Machine-learning estimates, not calculations

surrogate HSE06 run on wurtzite AlN (P63mc), Sc_Al substitutional defect paired with Y at a site normally held by Al at nearest-neighbour distance (remark: shallow levels aren't counted) finished: E(+1/0) − E_VBM = 0.17 eV
surrogate HSE06 run on C (Fd-3m), extra, interstitial F atom beside a vacant C site (remark: shallow levels aren't counted) finished: transition level above valence band (-1/-2) = 3.6 eV
ML-estimated HSE06 run on monoclinic HfO2 (P21/c), Be at a Hf site next to an extra, interstitial O atom (remark: shallow levels aren't counted) finished: -1/-2 ionization level above the VBM = 1.97 eV
ML-estimated HSE06 run on alpha-Al2O3, K on Al's site next to Nb on Al's site (remark: shallow levels aren't counted) finished: transition level for +2/+1 relative to the VBM = 0.97 eV